According to ML-r2SCAN, amorphous Co59Si22Fe19 (remark: a learned potential made the glass) has an energy of formation ΔEf of -0.1 eV atom⁻¹.
At the ML-r2SCAN level, non-crystalline Ni–W–B (56 at.% Ni, 33 at.% W and 11 at.% B) (remark: a learned potential made the glass) shows an energy of formation ΔEf of 0.1 eV atom⁻¹.
At the ML-r2SCAN+rVV10 level, B-Si-Ba-O-N glass (cation ratio B:Si:Ba = 37:34:29, N/(N+O) = 0.47) (remark: a learned potential made the glass) shows an energy of formation ΔEf of -2.1 eV atom⁻¹.
At the ML-r2SCAN+rVV10 level, amorphous Ge5Ga64Te31 (remark: a learned potential made the glass) shows an energy of formation ΔEf of -0.1 eV atom⁻¹.